Machine-learning estimates, not calculations

Within surrogate HSE06 hybrid DFT, Se on O's site next to Ti on Hf's site in monoclinic HfO2 (P21/c) is found to have an E_bind for Se(O)^0 + Ti(Hf)^-2 → (Se(O)–Ti(Hf))^-2 (energy cost of separating the pair) of 0.74 eV.

Within ML-estimated HSE06 hybrid DFT, a Zn monovacancy adjacent to Sc substituting for Ga in InGaZnO4 (#10) (ordered alloy) is found to have an E_bind for E_F at the VBM (energy cost of separating the pair) of -0.03 eV.

Within ML-predicted HSE06 hybrid DFT, S hopping between interstitial positions in zinc-blende CdTe (neutral charge state) is found to have a migration barrier of 0.65 eV.

Within ML-HSE06 hybrid DFT, Na on W's site next to a vacancy of Se in 2H-WSe2 (P63/mmc) is found to have an E_bind for E_F at the CBM (energy cost of separating the pair) of 0.52 eV.